Bi4Co5Mg4 (R3m) / ML-r²SCAN / heat of formation with spin-orbit effects included 0.07 eV atom⁻¹
Pt8Ce (I4/mmm) / ML-r²SCAN / heat of formation with spin-orbit effects included -0.46 eV atom⁻¹
CuMn2Te2 (Ibam) / ML-r2SCAN+rVV10 / heat of formation with spin-orbit effects included -0.29 eV atom⁻¹
Sn2Pd2Se (P2_1/m) / ML-r²SCAN / heat of formation with spin-orbit effects included -0.39 eV atom⁻¹